Neural-network predictions (not first-principles results)

With ML-r2SCAN shifted to the HSE06 gap, we obtain for AlCdF6Rb (P312, No. 149) a Abbe number of 95.

With ML-r2SCAN shifted to the HSE06 gap, we obtain for AgAsNa2O4 (Pmn21, No. 31) a Abbe number of 31.1.

With ML-r2SCAN+U shifted to the HSE06 gap, we obtain for BaF7SrV (P21/c, No. 14) a Abbe number of 81.

With ML-r2SCAN shifted to the HSE06 gap, we obtain for O6PdSrTe (P312, No. 149) a Abbe number of 15.9.

With ML-r2SCAN+rVV10 shifted to the HSE06 gap, we obtain for O8Pb5Sn (P21212, No. 18) a Abbe number of 11.7.

With ML-r2SCAN shifted to the HSE06 gap, we obtain for Sr6HoSc(AlO3)6 (R-3) a Abbe number of 53.1.

Calculations on Ca2Cs3H9Sr (P-3m1, No. 164) with ML-r2SCAN shifted to the HSE06 gap yield a Abbe number of 20.5.

With ML-r2SCAN shifted to the HSE06 gap, we obtain for NZP-type As3KO12Zr2 a Abbe number of 44.4.

With ML-r2SCAN shifted to the HSE06 gap, we obtain for O25SbTa9 (I-4, No. 82) a Abbe number of 30.7.

Calculations on F18Pd2Rb6Ti (P-3m1, No. 164) with ML-r2SCAN shifted to the HSE06 gap yield a Abbe number of 38.2.

Calculations on Br2H8HgN2P10S2 (C2/c, No. 15) with ML-r2SCAN+rVV10 shifted to the HSE06 gap yield a Abbe number of 12.5.

With ML-r2SCAN shifted to the HSE06 gap, we obtain for B5CP5Si (P3m1, No. 156) a Abbe number of 18.6.

Calculations on Ba7Ca6O33Ta2V6 (P21, No. 4) with ML-r2SCAN shifted to the HSE06 gap yield a Abbe number of 32.4.

With ML-r2SCAN shifted to the HSE06 gap, we obtain for BaMnO6W (I4/mmm, No. 139) a Abbe number of 13.2.

Calculations on BaCaTi2O6 (Pmn21) with ML-r2SCAN shifted to the HSE06 gap yield a Abbe number of 20.2.

With ML-r2SCAN+rVV10 shifted to the HSE06 gap, we obtain for C8H19N2O2PS2 (P-1, No. 2) a Abbe number of 35.9.

Calculations on AsNbO5Sr (C2/c, No. 15) with ML-r2SCAN+U shifted to the HSE06 gap yield a Abbe number of 15.9.

Calculations on Cl8Cs6Hg (Fm-3m, No. 225) with ML-r2SCAN+rVV10 shifted to the HSE06 gap yield a Abbe number of 38.1.

With ML-r2SCAN shifted to the HSE06 gap, we obtain for Na2O11Ta4 (Cc, No. 9) a Abbe number of 28.7.

Calculations on BiClF2 (Cmcm, No. 63) with ML-r2SCAN shifted to the HSE06 gap yield a Abbe number of 25.6.

Calculations on Na4O5Te (I4) with ML-r2SCAN+rVV10 shifted to the HSE06 gap yield a Abbe number of 27.3.

With ML-r2SCAN+rVV10 shifted to the HSE06 gap, we obtain for Cl2H2Th (R-3m, No. 166) a Abbe number of 22.5.

With ML-r2SCAN+rVV10 shifted to the HSE06 gap, we obtain for Ac2O18Te6W (P3c1, No. 158) a Abbe number of 22.7.

Calculations on AcLiOSe (P4/nmm, No. 129) with ML-r2SCAN shifted to the HSE06 gap yield a Abbe number of 21.2.